Rough figures, taken from calculations and perturbed at random

beta-SiC, complex of the C vacancy and substitutional N on the C site (V_C–N_C) by approximate HSE06 => (0/-) acceptor level above the valence band 2.29 eV
ordered Hf0.5Zr0.5O2 (Pc, no. 7), complex of the H interstitial and substitutional Y on the Zr site (H_i–Y_Zr), ordered alloy by approximate HSE06 => (+/0) donor level above the valence band 0.62 eV
cubic BN, complex of substitutional C on the N site and substitutional C on the N site (C_N–C_N) by approximate HSE06 => (-/2-) double acceptor level above the valence band 2.87 eV
m-HfO2, complex of the Hf vacancy and substitutional S on the O site (V_Hf–S_O) by approximate HSE06 (remark: S_O–v_Hf(0) can rearrange into a lower defect; S_O–v_Hf can rearrange into a lower defect) => (0/2-) transition level above the valence band 3.28 eV